BaAl4Sb2O12 (P-1) (at 300 K) was studied in ML-DFT (r2SCAN), where its isotopically pure lattice thermal conductivity equals 7.5 W/(m K). Within ML-DFT (r2SCAN), a LaMg2CdP3(10-10) slab (P6_3/mmc) is found to have an ionization energy of 4.52 eV.